Predictions of a model fitted to DFT for materials that may not exist (not first-principles results)

Calculations on C3NiPd2 (space group P4/mmm) with ML-r²SCAN yield a λ_dip (reflectance) of 480 nm.